Estimates, from a fitted model

compound | ML-estimated volume per atom [Å³/atom]
SnMgSeF (P4/nmm): 20.1
Na2Ti3Bi2O10 (I4/mmm, tetragonal): 12.36
Sr2Ga5H2IO10 (Cc, monoclinic): 13.91
RbSrGdSe3: 30.9
Na7Sn6Pd3NCl30: 27.1
RbGeF3: 19.55
Sr2ZnH7Se3NO8: 12.47
MgAg2: 17.73